compound  space group  functional  remark  result
tetragonal palladium sulfide (PdS)  P42/m  ML-r2SCAN meta-GGA  without LO-TO splitting  ω_max(Γ) 392 cm⁻¹
monoclinic Bi31TcAs16S31Cl  Pm  ML-r2SCAN+rVV10  -  bulk elastic modulus 36.4 GPa
tetragonal CuInSe2 (101) grown on cubic RuSi (100)  -  ML-r2SCAN+rVV10  this method failed a lab check  work of interfacial separation 1.54 J/m2
crystalline Nb3W on amorphous ZrO2 with 4.5 O/nm² between them  -  ML-r2SCAN meta-GGA  a learned potential made the glass  work of separation W_sep without relaxation 3.49 J/m2
1L-BiOBr contacted by Cu3Au (111)  -  ML-r2SCAN+rVV10  -  ideal work of separation (unrelaxed) 0.41 J/m2
orthorhombic RuBiTe  Pmn21  ML-r2SCAN meta-GGA  -  predicted electronic band gap 0.00 eV
Rb2SBr6  Fm-3m  ML-r2SCAN+rVV10  -  predicted electronic band gap 1.43 eV
tetragonal Ag4SeF3(101)  I4/mmm  ML-r2SCAN meta-GGA  -  surface energy per unit area 0.35 J/m2